{"formula": "Pd3Co24Al9Mg2Hf10", "sg": "P-6m2", "xc": "ML-r2SCAN", "predicted band gap including spin-orbit coupling [eV]": 0.00}
{"formula": "LaAgSBr2", "sg": "Cmcm", "xc": "ML-HSE06", "predicted band gap including spin-orbit coupling [eV]": 2.88}
{"formula": "SbAs3Pb2F16", "sg": "C2/m", "xc": "ML-HSE06", "predicted band gap including spin-orbit coupling [eV]": 5.53}
{"formula": "SnGa2BeN4", "sg": "I-42m", "xc": "ML-r2SCAN", "predicted band gap including spin-orbit coupling [eV]": 1.92}